Machine-learning estimates for known or invented materials (not calculations)

When the HfO<sub>2</sub>–largely disordered Hf<sub>3</sub>Pd interface, interfacial oxygen 7 nm⁻² is calculated with ML-r²SCAN (remark: a learned potential made the glass), the unrelaxed work of separation is 3.82 J/m².
We ran ML-r²SCAN on crystalline MoZrN2 on amorphous ZrO2 with 7 O/nm² between them (remark: a learned potential made the glass) and found that its unrelaxed work of separation is 4.35 J/m².